K0.5Ag0.5NbO3–AgTaO3 heterointerface, coherently strained to (001)-oriented Sr0.5Pb0.5HfO3 by an ML model of a dielectric-dependent hybrid with spin–orbit coupling (remark: this method failed a lab check) -> VBO (K0.5Ag0.5NbO3 − AgTaO3) -0.06 eV
AlCuSe2 (I-42d), magnesium atom occupying a copper lattice site (Mg_Cu) by ML-r²SCAN with HSE06 band edges (remark: further charges may be stable) -> donor level (+/0) above Ev 2.24 eV
NaMg2AlS4 (I-4) by ML-r²SCAN+rVV10 (remark: without LO-TO splitting) -> highest-frequency Γ mode without LO–TO splitting 427 cm⁻¹
K6BrCl5 (C2/m) by ML-r2SCAN meta-GGA -> conduction-band effective mass 0.43 m_e
ZnFe14V (Cmmm) by ML-DFT (PBEsol) -> resistivity ρ at 300 K 23.8 μΩ·cm
SnAgNi (F-43m) by ML-r²SCAN, quasi-harmonic to first order -> direction-averaged linear expansion coefficient αL(300 K) computed with the r2SCAN functional 16.3 10⁻⁶/K
two-layer NiS2 slab by ML-r²SCAN+rVV10 (remark: this method failed a lab check) -> separation energy per unit area 0.448 J m⁻²
CuRh4Sc5 (P4/mmm) by ML-r2SCAN meta-GGA -> modulus of rigidity 58 GPa
TaBi3Sr3Si2O14 (P321), at 300 K by ML-r²SCAN+U -> isotopically pure κph 0.91 W m-1 K-1
Hf3Ru3MnAs2 (P-62m), (11-21) surface by ML-BEEF-vdW, on RPBE's structures -> energy of adsorption Ead of oxygen at the BEEF-vdW level -2.26 eV
Cu2BaSiS4 (Cmmm) by ML-r2SCAN meta-GGA -> static k value 10.4
Bi14Ni8Mn2Ti7O46 (P2_1/c) by ML-r²SCAN+U -> formation energy -1.92 eV/atom